Machine-learning estimates, not calculations

wurtzite GaN [P63mc], Ba on Ga's site next to Sn on Ga's site by estimated HSE06 hybrid DFT (remark: shallow levels aren't counted) → transition level below conduction band (+2/+1) 2.98 eV
alpha-quartz SiO2 [P3221], interstitial Cu next to interstitial O by ML-predicted HSE06 hybrid DFT (remark: shallow levels aren't counted) → transition level below conduction band (+1/0) 4.93 eV
zinc-blende InP [F-43m], Si on In's site next to interstitial Fe by estimated HSE06 hybrid DFT (remark: shallow levels aren't counted) → transition level below conduction band (+2/+1) 0.71 eV
corundum (Al2O3), (C_{Al}–K_{i}) defect complex by ML-predicted HSE06 hybrid DFT (remark: shallow levels aren't counted) → transition level below conduction band (-1/-2) 2.48 eV